Surrogate-model predictions

ML-estimated r2SCAN+rVV10 run on film of CsBr(110) on CaCN2(11-20) finished: work of separation = 0.65 J/m²
ML-estimated r2SCAN+rVV10 run on film of Ru(10-11) on Nb3Pt(100) finished: work of separation = 5.56 J/m²
ML-estimated r2SCAN+rVV10 run on Pmmn Cu3Al(001) on Pnma NiSi(001) finished: work of separation = 2.87 J/m²
ML-estimated r2SCAN+rVV10 run on film of V2AlC(0001) on BaAl2O4(0001) (remark: this method failed a lab check: work of separation) finished: work of separation = 2.73 J/m²
ML-estimated r2SCAN+rVV10 run on P6222 NbGe2(0001) on Fm-3m ThGe(100) finished: work of separation = 2.61 J/m²
ML-estimated r2SCAN+rVV10 run on Fm-3m Pt(111) on Pnma Fe3C(010) finished: work of separation = 5.36 J/m²
ML-estimated r2SCAN+rVV10 run on film of Ti4O5(001) on HfC(100) finished: work of separation = 2.26 J/m²
ML-estimated r2SCAN+rVV10 run on film of Na2PtO2(001) on PdS(101) finished: work of separation = 0.93 J/m²
ML-estimated r2SCAN+rVV10 run on I4/mmm Pa(110) on Fm-3m ScSb(100) finished: work of separation = 2 J/m²
ML-estimated r2SCAN+rVV10 run on I4/mcm W2B(001) on P63/mmc InGaO3(0001) (remark: this method failed a lab check: work of separation) finished: work of separation = 3.15 J/m²
ML-estimated r2SCAN+rVV10 run on film of ferroelectric orthorhombic ZrO2(100) on HoN(100) finished: work of separation = 1.65 J/m²
ML-estimated r2SCAN+rVV10 run on film of Cu2GeS3(010) on Cu2ZnGeS4(110) finished: work of separation = 0.83 J/m²
ML-estimated r2SCAN+rVV10 run on film of V2B3(010) on Cu3Ge(100) finished: work of separation = 3.47 J/m²
ML-estimated r2SCAN+rVV10 run on film of CoSi(110) on PbS(110) (remark: this method failed a lab check: work of separation) finished: work of separation = 1.36 J/m²
ML-estimated r2SCAN+rVV10 run on film of tetragonal MoO2(101) on Y2C(0001) finished: work of separation = 3.4 J/m²
ML-estimated r2SCAN+rVV10 run on film of TbHg(100) on fcc Co(111) finished: work of separation = 3.48 J/m²